ML estimates for possibly hypothetical materials

ML-r2SCAN+rVV10 run on melt-quenched amorphous Hf0.37Al0.33Si0.3Ox (remark: a learned potential made the glass) finished: density = 5.4 g/cm3
ML-r2SCAN meta-GGA run on trigonal Y4Sc5Zn6Si2Ge4 (space group P-3m1) finished: ΔHf = -0.7 eV atom⁻¹